# Values estimated by a neural network for possibly hypothetical materials (not first-principles results)

As3 Ca1 Pd4 in P4/mmm, no. 123; ML-r2SCAN; ω$_p$: 4.7 eV
Ca1 Ga4 Ru1 in P-1, no. 2; ML-r2SCAN; ω$_p$: 2.5 eV
Ga3 Nb1 V2 in P4/mmm, no. 123; ML-r2SCAN; ω$_p$: 4.1 eV
As3 Mg8 Pt1 S4 in R-3m, no. 166; ML-r2SCAN+rVV10; ω$_p$: 2.3 eV
Co1 Ni8 Sc3 in R3m, no. 160; ML-r2SCAN; ω$_p$: 2.6 eV
Y3Co11B4 in R3; ML-r2SCAN; ω$_p$: 2.0 eV
Fe1 Ni14 Ti1 in P4/mmm, no. 123; ML-r2SCAN; ω$_p$: 3.8 eV
Dy2 Li1 W1 in Fm-3m, no. 225; ML-r2SCAN; r2SCAN plasma frequency: 4.1 eV
Fe1 Hf5 Zn4 in P4/mmm, no. 123; ML-r2SCAN; ω$_p$: 2.6 eV
Y4As3Pt in Pmmm; ML-r2SCAN+rVV10; ω$_p$: 3.3 eV
B4 Ba1 C4 Gd1 in P4/mbm, no. 127; ML-r2SCAN; ω$_p$: 3.3 eV
Ir2 Zn5 in R-3m, no. 166; ML-r2SCAN; ω$_p$: 5.2 eV
V2W2Os in I4/mmm; ML-r2SCAN; ω$_p$: 5.1 eV
Hf2 Mg5 Pd15 Y2 in Immm, no. 71; ML-r2SCAN; ω$_p$: 3.7 eV
Ag2Zn2Ga in C2/c; ML-r2SCAN; ω$_p$: 7.1 eV
Hf8 Ir1 Os7 Re24 Y8 in Fmm2, no. 42; ML-r2SCAN; ω$_p$: 2.3 eV
Ga1 Si1 Ta1 in Fdd2, no. 43; ML-r2SCAN; ω$_p$: 4.8 eV
Au1 Ga3 Ge2 in Pmm2, no. 25; ML-r2SCAN; ω$_p$: 5.5 eV
Hf2 La6 Pd7 Sb1 Zn16 in P2/m, no. 10; ML-r2SCAN; ω$_p$: 2.7 eV
Sn4 Y2 Zr3 in P2$_1$/c, no. 14; ML-r2SCAN; ω$_p$: 1.9 eV
In1 Ta2 Te4 in Imm2, no. 44; ML-r2SCAN+rVV10; ω$_p$: 1.9 eV
Al1 Mn4 Ti5 in P4/mmm, no. 123; ML-r2SCAN; ω$_p$: 3.4 eV
Mo1 Sn2 Zr8 in Immm, no. 71; ML-r2SCAN; ω$_p$: 2.5 eV
Ag1 Ni2 Sc5 in I4/mcm, no. 140; ML-r2SCAN; ω$_p$: 2.1 eV
Ba1 Cu1 Rh1 in P4/nmm, no. 129; ML-r2SCAN; ω$_p$: 2.2 eV
BaTi2V4Sb13P in P-3m1; ML-r2SCAN; ω$_p$: 1.7 eV
Y2MgPd4Ge3 in P-4m2; ML-r2SCAN; ω$_p$: 4.4 eV
Sc1 Zn3 Zr1 in Cmcm, no. 63; ML-r2SCAN; ω$_p$: 3.5 eV
As4 F1 Na4 Rh2 in P4/mnc, no. 128; ML-r2SCAN+rVV10; ω$_p$: 2.5 eV
EuAu in Pnma; ML-r2SCAN; ω$_p$: 3.1 eV
Al1 Fe1 Tm1 in Amm2, no. 38; ML-r2SCAN; ω$_p$: 2.2 eV
ScTaGePdRu2 in P-4; ML-r2SCAN; ω$_p$: 1.4 eV